Task: estimate the ML-r²SCAN+rVV10 with HSE06 band edges result for Nb_Mo in Mo1 Se2 Te2 W1 [No. 187] (in the growth that favours it most) (remark: further charges may be stable).
Answer: formation energy (EF = Eg/2) -0.1 eV

Q: What does ML-r²SCAN with HSE06 band edges give for In_O in As2 Ba1 O6 [No. 15] (in the growth that favours it most) (remark: further charges may be stable)?
A: The formation energy (EF = Eg/2) is 4.1 eV.

Q: What does ML-r²SCAN with HSE06 band edges give for S vacancy in ScBO2S [Cmc21] (in the growth that favours it most) (remark: further charges may be stable)?
A: The formation energy (EF = Eg/2) is 3.2 eV.

Task: estimate the ML-r²SCAN with HSE06 band edges result for Na_Sr in Ba1 Mg1 O8 Si2 Sr2 [No. 164] (in the growth that favours it most) (remark: further charges may be stable).
Answer: formation energy (EF = Eg/2) -0.9 eV

Task: estimate the ML-r²SCAN with HSE06 band edges result for F_Se in Al1 As1 Se1 Zn1 [No. 160] (in the growth that favours it most) (remark: further charges may be stable).
Answer: formation energy (EF = Eg/2) 1.8 eV

Task: estimate the ML model of the study of a defect (r²SCAN, against HSE06's band edges) result for H_i in Co3 S4 Ta1 [No. 160] (remark: further charges may be stable).
Answer: energy of formation of the defect with the Fermi energy at the gap centre, in the growth limit that favours it 1.4 eV

Q: What does an ML model of the study of a defect (r²SCAN, against HSE06's band edges) give for Fe on K's site in RbKLi2Te2 [P4mm] (remark: further charges may be stable)?
A: The energy of formation of the defect with the Fermi energy at the gap centre, in the growth limit that favours it is 2.0 eV.

Q: What does ML-r²SCAN+rVV10 with HSE06 band edges give for Cl_Te in Bi1 Si1 Te3 [No. 162] (in the growth that favours it most) (remark: further charges may be stable)?
A: The formation energy (EF = Eg/2) is 0.8 eV.

Q: What does an ML model of the study of a defect (r²SCAN, against HSE06's band edges, with one trapped carrier's self-interaction removed) give for V_Mg in MgSiP2 (magnesium silicon diphosphide) [No. 122] (remark: further charges may be stable)?
A: The energy of formation of the defect with the Fermi energy at the gap centre, in the growth limit that favours it is 2.3 eV.

Q: What does ML-r²SCAN with HSE06 band edges give for Ru_i in ZrO2 (zirconium oxide) [No. 14] (in the growth that favours it most) (remark: further charges may be stable)?
A: The formation energy (EF = Eg/2) is 3.6 eV.

Q: What does ML-r²SCAN with HSE06 band edges give for S_O in Li6 O6 Ru1 [No. 92] (in the growth that favours it most) (remark: further charges may be stable)?
A: The formation energy (EF = Eg/2) is 2.0 eV.

Q: What does ML-r²SCAN+rVV10 with HSE06 band edges give for Al_In in Al1 In3 Sb4 [No. 215] (in the growth that favours it most) (remark: further charges may be stable)?
A: The formation energy (EF = Eg/2) is 0.0 eV.